Learned estimates of DFT results for real and hypothetical materials (not calculations)

* Ga6NbAl4 in Cmmm, no. 65: ML-DFT (r2SCAN) S-wave velocity V_S 2.55 km/s
* Ga4Zn4Sc2Sr3Ba in R-3m, no. 166: ML-r2SCAN+rVV10 S-wave velocity V_S 2.42 km/s
* In2TaSc in R3m, no. 160: ML-DFT (r2SCAN) S-wave velocity V_S 2.29 km/s
* InAu2PtSr in I-4m2, no. 119: ML-DFT (r2SCAN) S-wave velocity V_S 1.29 km/s
* GaAgMn4 in C2/m, no. 12: ML-DFT (r2SCAN) S-wave velocity V_S 2.47 km/s
* Zr3TaS8 in R-3m, no. 166: ML-r2SCAN+rVV10 S-wave velocity V_S 2.23 km/s
* SnFe8Mg4Sr4Ge7 in Pmm2, no. 25: ML-DFT (r2SCAN) S-wave velocity V_S 2.78 km/s
* PtZnCuSe4 in Cm, no. 8: ML-DFT (r2SCAN) S-wave velocity V_S 1.70 km/s